formula	symmetry	system	method	remark	result
cubic PrRu2RhC	Fm-3m, cubic	-	ML-DFT (r2SCAN)	-	volumetric mass density 10.2 g/cm^3
orthorhombic BaB2Se6	Cmce, orthorhombic	Cl substituting for Se (Cl(Se))	ML-DD-RSH-CAM	further charges may be stable	(+/0) donor level below the conduction band 2.00 eV
monoclinic BaGeS2	Pm, monoclinic	-	ML-r2SCAN with spin–orbit coupling	-	magnitude of the conduction-band spin splitting 16.8 meV
monoclinic Zr2Co2Sn3	C2/m, monoclinic	-	ML-DFT (r2SCAN)	-	reflectance (λ = 450 nm) 49.3 %
orthorhombic Mg3O(SO4)2	Cmcm, orthorhombic	-	ML-r2SCAN shifted to the HSE06 gap	-	predicted energy difference ΔE (absorption onset minus band gap) 0.766 eV
tetragonal Dy5Ga4Ag	P4/mmm, tetragonal	-	ML-DFT (r2SCAN)	-	ε_2 at 1.25 eV excluding the intraband (Drude) term 39.3
POF3	Pc	-	ML-r2SCAN+rVV10	-	highest LO phonon frequency at Γ 1274 cm^-1
rhombohedral KDyS2(10-14) grown on tetragonal CuGaS2(110)	-	-	ML-r2SCAN+rVV10 with HSE06 band edges	4f levels left out	ΔE_c (KDyS2 relative to CuGaS2) 0.20 eV